Machine-learning estimates, not calculations

With ML-predicted r2SCAN+rVV10, we obtain for Pm-3n Nb3Sn(111) on P6/mmm LaGa2(0001) a work per unit area to separate the interface into two free surfaces of 3.73 J/m2. With ML-predicted r2SCAN+rVV10, we obtain for osmium(0001) on a TbHg(111) substrate a work per unit area to separate the interface into two free surfaces of 3.37 J/m2. Calculations on Co₂FeGa(111) on a cubic zirconia(111) substrate with ML-predicted r2SCAN+rVV10 (remark: this method failed a lab check: work of separation) yield a work per unit area to separate the interface into two free surfaces of 1.81 J/m2. With ML-predicted r2SCAN+rVV10, we obtain for hexagonal cobalt(0001) on a NdZn(111) substrate a work per unit area to separate the interface into two free surfaces of 3.07 J/m2. With ML-predicted r2SCAN+rVV10, we obtain for rubidium auride oxide (100) on a beryllium telluride (100) substrate a work per unit area to separate the interface into two free surfaces of 1.18 J/m2. Calculations on iridium(001) deposited on fluorite-structured nickel disilicide (110) with ML-predicted r2SCAN+rVV10 (remark: this method has passed no lab check, and failed one on pairs that react) yield a reversible work per unit area to separate the interface into two free surfaces of 4.86 J/m2. With ML-predicted r2SCAN+rVV10, we obtain for P6/mmm YGa2(10-11) on Fd-3m Ge(110) (remark: this method failed a lab check: work of separation) a work per unit area to separate the interface into two free surfaces of 2.05 J/m2. Calculations on LaCd(100) on a tin(IV) fluoride (001) substrate with ML-predicted r2SCAN+rVV10 (remark: this method failed a lab check: work of separation) yield a work per unit area to separate the interface into two free surfaces of 4.83 J/m2. With ML-predicted r2SCAN+rVV10, we obtain for protactinium nitride (100) on a FeNi₃(111) substrate a work per unit area to separate the interface into two free surfaces of 3.74 J/m2. With ML-predicted r2SCAN+rVV10, we obtain for palladium(111) on a hafnium oxide (010) (Pbca) substrate (remark: this method failed a lab check: work of separation) a work per unit area to separate the interface into two free surfaces of 1.55 J/m2. Calculations on hexagonal cadmium sulfide (0001)B on a Sb₂Te₂Se(0001) substrate with ML-predicted r2SCAN+rVV10 yield a work per unit area to separate the interface into two free surfaces of 0.35 J/m2. Calculations on Fm-3m ErAs(100) on Fm-3m NbC(100) with ML-predicted r2SCAN+rVV10 yield a work per unit area to separate the interface into two free surfaces of 1.19 J/m2. With ML-predicted r2SCAN+rVV10, we obtain for Cmcm ZrGe2(010) on P63/mmc Mg(0001) a work per unit area to separate the interface into two free surfaces of 2.15 J/m2. With ML-predicted r2SCAN+rVV10, we obtain for I4/m Ta4N5(001) on C2/m HgCdO2(11-1) (remark: this method failed a lab check: work of separation) a work per unit area to separate the interface into two free surfaces of 3.36 J/m2. Calculations on tungsten diphosphide (021) on a magnesium(101̄1) substrate with ML-predicted r2SCAN+rVV10 yield a work per unit area to separate the interface into two free surfaces of 1.95 J/m2. With ML-predicted r2SCAN+rVV10, we obtain for dysprosium dihydride (110) on a Mo₃Ge(100) substrate a work per unit area to separate the interface into two free surfaces of 2.64 J/m2.